CaGe4O9 in C2, substitutional N impurity at the Ge site (N_Ge) by ML-HSE06 (remark: further charges may be stable) → (-1/0) CTL below the CBM 1.95 eV
BAs7 in P-62m, substitutional Si impurity at the B site (Si_B) by ML-r²SCAN with HSE06 band edges (remark: further charges may be stable) → (-1/0) CTL below the CBM 0.23 eV
BiCuO2 in P21/m, N on O's site by ML-HSE06 (remark: further charges may be stable) → (-1/0) CTL below the CBM 1.44 eV
La3Au3Bi4 in I-43d, Pb on Bi's site by ML-r²SCAN+rVV10 with HSE06 band edges (remark: further charges may be stable) → (-1/0) CTL below the CBM 0.72 eV